Output of a DFT surrogate for materials that may not exist (not calculations).

Within ML-r2SCAN+rVV10, a-Zr–Si–Hf–O–N (22.7 at.% Zr, 7.8 at.% Si, 5 at.% Hf, 51.6 at.% O and 12.9 at.% N) (remark: a learned potential made the glass) is found to have an average number of nearest neighbors per cation of 5.78. Within ML-r2SCAN, intermetallic HfGa in P-6m2 is found to have an elastic modulus (E) of 188 GPa. Within ML-r2SCAN+U and HSE06, Ba3 Fe2 Ge4 O14 in C2 is found to have a (k_t²)_max of 7.80 %. Within ML-r2SCANh, HgZn15Sn16As8P24 in P1 is found to have an atomic volume of 23.5 Å³ per atom. beryllium aluminum chromium selenide (BeAlCrSe4) in Imma (at 300 K) was studied in ML-r2SCAN, where its CV equals 1.89 MJ/(m³ K). Within ML-r2SCAN, Cr1 Li1 O6 Te2 in C2/c is found to have an estimated dE_g/d ln V of -0.19 eV. Within ML-r2SCAN, scandium tungsten tin carbide (ScW3Sn2C2) in I4cm is found to have an ε2^inter(3 eV) of 16.0. Within ML-r2SCAN, Li1 Nd1 Se1 Te5 in Pmmn is found to have a reflectivity for light of wavelength 450 nm of 43.1 %.